TlV₂O₅ (space group Cmcm); ML-r2SCAN+U; bulk modulus: 65 GPa
Ca₇V₂Ge₅Au₃ (space group Immm); ML-DFT-r2SCAN; bulk modulus: 58 GPa
Ra₄Y₂NbCl₂O₈ (space group I4̄); ML-DFT-r2SCAN; bulk modulus: 84 GPa
RbBPO₄F (space group Cc); ML-DFT-r2SCAN; bulk modulus: 40.8 GPa